Machine-learning estimates, not calculations

formula & symmetry & case & theory & binding energy (positive if they attract) (Se_O(0) + Ta_Hf(+1) → Se_O–Ta_Hf(+1)) [eV] \\
\hline
monoclinic hafnium oxide & P2₁/c, #14 & substitutional Se on the O site neighboring substitutional Ta on the Hf site (Se_O–Ta_Hf) & ML-HSE06 & 0.22 \\